Surrogate-model predictions

compound & method & remark & work of separation [J/m²] \\
\hline
Pd(100)/triclinic HfZrO₄(101) [baddeleyite (-101)] & estimated r²SCAN+rVV10 & this method failed a lab check: work of separation & 1.39 \\
RuGe(100)/CaHBr(001) & estimated r²SCAN+rVV10 & - & 0.33 \\
V₃Si(100)/TaIr₃(111) & estimated r²SCAN+rVV10 & - & 5.26 \\
orthorhombic BaTiO₃(100)/InS(100) & estimated r²SCAN+rVV10 & - & 0.64 \\
ZnSe₂(110)/RuTe₂(110) & estimated r²SCAN+rVV10 & - & 1.09 \\
rutile-structured IrO₂(101) with a V(110) overlayer & estimated r²SCAN+rVV10 & this method has passed no lab check, and failed one on pairs that react & 6.3 \\
orthorhombic perovskite-structured CaTiO₃(100) with a Hf(0001) overlayer & estimated r²SCAN+rVV10 & this method failed a lab check: a work of adhesion's change between two substrates & 2.59 \\
Fm-3m YB12(110) on R-3c InF3(10-14) & estimated r²SCAN+rVV10 & this method failed a lab check: work of separation & 2.63 \\
Na(111)/ThSe(100) & estimated r²SCAN+rVV10 & - & 0.37 \\
Pm-3m ScPd3(111) on Fm-3m Cu(111) & estimated r²SCAN+rVV10 & - & 3.35 \\
Al(111) on BaO(110) (rock salt structure) & estimated r²SCAN+rVV10 & this method failed a lab check: a work of adhesion's change between two substrates & 1.44 \\
bismite-structured Bi₂O₃(010) with a K(110) overlayer & estimated r²SCAN+rVV10 & this method failed a lab check: a work of adhesion's change between two substrates & 0.7 \\
P42/mnm SnO2(100) on Fm-3m CsF(100) & estimated r²SCAN+rVV10 & - & 0.36 \\
YH₂(111)/Mg(101̄0) & estimated r²SCAN+rVV10 & - & 1.19 \\
F-43m BN(110) on F-43m LuNiSb(110) & estimated r²SCAN+rVV10 & - & 1.42 \\
ScAl₃(111)/Ni₃B(010) & estimated r²SCAN+rVV10 & - & 4.61 \\
I4/mmm NbGa3(101) on Cmcm ScGe2(010) & estimated r²SCAN+rVV10 & - & 2.5 \\
TiSe₂(0001)/ZnGa₂O₄(111) & estimated r²SCAN+rVV10 & this method failed a lab check: work of separation & 0.82 \\
Ba₂ZnSb₂(010)/hexagonal CdS(112̄0) & estimated r²SCAN+rVV10 & - & 0.93 \\
K(100)/BaNb₇O₉(001) & estimated r²SCAN+rVV10 & - & 0.97 \\
ZrO₂(210) (polar orthorhombic hafnia type) with a Fe(110) overlayer & estimated r²SCAN+rVV10 & this method failed a lab check: a work of adhesion's change between two substrates & 1.41 \\
KMgF₃(110)/Ca₃BiN(110) & estimated r²SCAN+rVV10 & - & 0.63 \\
Cmcm Ta3N5(001) on P21/c Sr2B2O5(101) & estimated r²SCAN+rVV10 & - & 1.66 \\
α-MoB-structured MoB(110) with an Ir(111) overlayer & estimated r²SCAN+rVV10 & this method has passed no lab check, and failed one on pairs that react & 4.57 \\
NdZn(110)/Sr₂B₂O₅(101) & estimated r²SCAN+rVV10 & this method failed a lab check: work of separation & 1.08 \\
LaRh(001)/LaCu₂(0001) & estimated r²SCAN+rVV10 & - & 2.54 \\
Pnma SrNbO3(100) on P63/mcm Zr5Al3C(10-10) & estimated r²SCAN+rVV10 & - & 2.12 \\
I4/mmm TiAl3(001) on Pnma SrH2(100) & estimated r²SCAN+rVV10 & this method failed a lab check: work of separation & 1.77 \\
hexagonal MoS₂(0001)/KSmS₂(0001) & estimated r²SCAN+rVV10 & - & 0.24 \\
orthorhombic perovskite-structured NaTaO₃(120) with an Al(111) overlayer & estimated r²SCAN+rVV10 & this method failed a lab check: a work of adhesion's change between two substrates & 0.91 \\
Pm-3m Ba3SnO(110) on Pm-3m CoGa(110) & estimated r²SCAN+rVV10 & - & 1.11 \\
Fm-3m BaS(100) on P213 RuSi(110) & estimated r²SCAN+rVV10 & - & 0.92 \\